Output of a DFT surrogate for real and hypothetical materials

[ML-r2SCAN] NaLuTi2O6 in Pmc2_1, orthorhombic: predicted VBM–CBM gap = 3.25 eV
[ML-HSE06] LiCa4AlGa2O9 in P-3m1, trigonal: electronic dielectric constant = 3.25